1. Ru2GaAs in P4/mmm: ML-r2SCAN meta-GGA interband part of Im ε(ω) at a photon energy of 1.25 eV 12
2. InSnS₂ in P-3m1: ML-r2SCAN meta-GGA interband part of Im ε(ω) at a photon energy of 1.25 eV 3.7